# Neural-network predictions

* In (101)/LiYF₄ (112) (scheelite structure) stack: ML-r2SCAN+rVV10 with HSE06 band edges n-type Schottky barrier 3.6 eV
* Ta (110)/SrO (001) (rock salt structure) stack: ML-r2SCAN+rVV10 with HSE06 band edges n-type Schottky barrier 0.6 eV
* Ti (0001)/AlF₃ (11−20) (rhombohedral trifluoride structure) stack: ML-r2SCAN+rVV10 with HSE06 band edges n-type Schottky barrier 3.1 eV
* Y (0001)/CaTiO₃ (100) (orthorhombic perovskite structure) stack: ML-r2SCAN+rVV10 with HSE06 band edges n-type Schottky barrier 0.0 eV
* Ce (111)/LiF (110) (rock salt structure) stack: ML-r2SCAN+rVV10 with HSE06 band edges n-type Schottky barrier 4.3 eV
* Re (0001)/BaO-terminated BaZrO₃ (001) (cubic perovskite structure) stack: ML-r2SCAN+rVV10 with HSE06 band edges n-type Schottky barrier 1.5 eV
* Pb (111)/BeAl₂O₄ (100) (olivine structure) stack: ML-r2SCAN+rVV10 with HSE06 band edges n-type Schottky barrier 4.9 eV
* K (110)/Ti-terminated CaTiO₃ (010) (orthorhombic perovskite structure) stack: ML-r2SCAN+rVV10 with HSE06 band edges n-type Schottky barrier -0.1 eV